PrInPb (P63mc)
functional: ML-r2SCAN meta-GGA
stiffness coefficient c33: 80 GPa

Te2HfSc (Cmcm)
functional: ML-r2SCAN meta-GGA
stiffness coefficient c33: 152 GPa

TaCu3H9S7N7O12 (P21/c)
functional: ML-r2SCAN+rVV10
stiffness coefficient c33: 50 GPa

Sr3Mg18ScMnNi18Au6 (Pmm2)
functional: ML-r2SCAN meta-GGA
stiffness coefficient c33: 122 GPa

GaSbS (Pca21)
functional: ML-r2SCAN meta-GGA
stiffness coefficient c33: 71 GPa

Au6Zn2Cu (C2/m)
functional: ML-r2SCAN meta-GGA
stiffness coefficient c33: 172 GPa

AlIn2IrPt2Au6 (P4mm)
functional: ML-r2SCAN meta-GGA
stiffness coefficient c33: 181 GPa

Mg31ZnO32 (P4/mmm)
functional: ML-r2SCAN meta-GGA
stiffness coefficient c33: 311 GPa